Estimates from a network trained on simulations for real and hypothetical materials (not calculations).

Crystal & Space group & Method & ΔE$_{f}$ [eV per atom] \\
\hline
Sr2Ir4CaSb3 & P-4m2 & ML-r²SCAN & -0.62 \\
orthorhombic CaP$_{4}$O$_{11}$ & Cmce, no. 64 & ML-r2SCANh & -2.51 \\
orthorhombic Zn$_{13}$Sn$_{3}$ & Amm2, no. 38 & ML-r²SCAN & 0.12 \\
tetragonal Fr$_{18}$B$_{2}$Te$_{3}$S$_{2}$ & I4mm, no. 107 & ML-r²SCAN & -0.63 \\